A fitted model's guesses for real and hypothetical materials.

[ML-r²SCAN+rVV10] Be3TeS2 (Imm2), (110) surface: VBM depth below vacuum = 6.08 eV
[ML-DFT-r2SCAN] TaTc2Sb (Fm-3m, #225): shear elastic modulus = 117 GPa
[ML-r²SCAN with HSE06's shift] amorphous 46.4Ta2O5–32.1Ga2O3–21.4HfO2 (mol%) (remark: a learned potential made the glass; this method failed a lab check): predicted Tauc optical gap = 4.87 eV
[ML-r²SCAN+rVV10 with HSE06 band edges] HfTe2/monolayer SnS (remark: this method failed a lab check): Schottky barrier Φ_n = 1.73 eV
[ML-r²SCAN with hybrid band edges] amorphous Be0.6Hf0.4O1.4N0.6 on 4H-SiC (remark: a learned potential made the glass; this method failed a lab check): electron barrier height = 0.63 eV
[ML-DFT-HSE06] KNaBaMgI6 (Cc, #9): predicted band gap = 4.43 eV
[ML-DFT-r2SCAN] Ca2Ge3 (Cmcm): plasma frequency ω_p = 3.72 eV
[ML-DFT-r2SCAN] crystalline IrMo/ZrO2 interface (remark: a learned potential made the glass): unrelaxed W_sep = 2.99 J/m²